Estimated by a model fitted to DFT

According to estimated HSE, a pair made of hafnium on the indium site and chromium in an interstitial position (Hf_In–Cr_i) in IGZO (P2/m) (an ordered alloy) has an association energy (isolated defects minus complex) for Hf_In (q = +1) + Cr_i (q = 0) ⇌ (Hf_In–Cr_i) (q = +1) of 0.21 eV.

At the surrogate HSE level, Ca on C's site next to S on C's site in 4H-SiC (P63mc) shows an association energy (isolated defects minus complex) for Ca_C (q = -2) + S_C (q = +2) ⇌ (Ca_C–S_C) (q = 0) of 1.73 eV.

At the ML-estimated HSE level, a pair made of sodium on the silicon site and sulfur on the oxygen site (Na_Si–S_O) in alpha-quartz silica (P3221) shows an association energy (isolated defects minus complex) for Na_Si (q = -1) + S_O (q = 0) ⇌ (Na_Si–S_O) (q = -1) of 4.19 eV.

According to ML-predicted HSE, a pair made of arsenic on the sulfur site and sodium in an interstitial position (As_S–Na_i) in tungstenite (tungsten disulfide) (P63/mmc) has an association energy (isolated defects minus complex) for As_S (q = -1) + Na_i (q = +1) ⇌ (As_S–Na_i) (q = 0) of 0.55 eV.

At the ML-HSE level, a pair made of lithium on the zinc site and chromium in an interstitial position (Li_Zn–Cr_i) in zinc oxide shows an association energy (isolated defects minus complex) for neutral defects of 3.32 eV.

According to ML-estimated HSE, a pair made of sodium on the aluminum site and scandium on the lanthanum site (Na_Al–Sc_La) in rhombohedral lanthanum aluminate (R-3c) has an association energy (isolated defects minus complex) for Na_Al (q = -1) + Sc_La (q = 0) ⇌ (Na_Al–Sc_La) (q = -1) of 0.57 eV.

At the estimated HSE level, a pair made of beryllium on the hafnium site and magnesium on the hafnium site (Be_Hf–Mg_Hf) in monoclinic hafnium oxide (P21/c) shows an association energy (isolated defects minus complex) for Be_Hf (q = 0) + Mg_Hf (q = 0) ⇌ (Be_Hf–Mg_Hf) (q = 0) of 1.46 eV.

According to estimated HSE, a pair made of gallium on the indium site and selenium on the phosphorus site (Ga_In–Se_P) in indium phosphide has an association energy (isolated defects minus complex) for Fermi energy at the conduction band edge of -0.01 eV.